Task: estimate the ML-r2SCAN meta-GGA result for L21 PrCu2In.
Answer: bulk modulus B 85 GPa

Q: What does ML-r2SCAN meta-GGA give for Ti5CoLi4 [P4/mmm, tetragonal]?
A: The bulk modulus B is 64 GPa.

Task: estimate the ML-r2SCAN meta-GGA result for Au5O4Sn [P4/mmm, tetragonal].
Answer: bulk modulus B 110 GPa

Q: What does ML-r2SCAN meta-GGA give for CaLaCu2Ag2Rh2 [Amm2]?
A: The bulk modulus B is 95 GPa.